Task: estimate the ML-r²SCAN+rVV10 with HSE06 band edges result for Ir(001) on CaSnO3(001) (orthorhombic perovskite structure).
Answer: barrier height ΦBn 1.13 eV